Task: estimate the ML-r²SCAN+rVV10 result for Ba2SrBi2 (space group P-3m1) (at 300 K).
Answer: phononic part of the thermal conductivity 0.98 W m⁻¹ K⁻¹